an ML model of the study of a defect (r²SCAN, against HSE06's band edges) gives vanadium replacing Al in orthorhombic YAlS3 (Pnma) (remark: further charges may be stable) a defect formation energy E_f (E_F at midgap, most favorable chemical potentials) of 0.40 eV.
an ML model of the study of a defect (r²SCAN, against HSE06's band edges) gives the point defect Na_{Ga} in orthorhombic YGaS4 (Pca2_1) (remark: further charges may be stable) a defect formation energy E_f (E_F at midgap, most favorable chemical potentials) of 1.45 eV.